# Predictions of a model fitted to DFT for possibly hypothetical materials (not simulated directly)

Sr2Li4SiGeS8 (space group I-42m, tetragonal) by ML-r2SCAN meta-GGA -> low-frequency dielectric constant 10